Values estimated by a neural network for known or invented materials

monoclinic Ag2La3Sn (space group No. 12) by ML-r2SCAN => formation energy -0.5 eV atom⁻¹
amorphous Co67B28Hf5 by ML-r2SCAN (remark: a learned potential made the glass) => material density 8.8 g/cm³